Rough figures, taken from calculations and perturbed at random

compound  system  functional  transition level below conduction band (-1/-2) [eV]
β-Ga2O3  C on O's site next to Fe on Ga's site  approximate HSE06  -0.16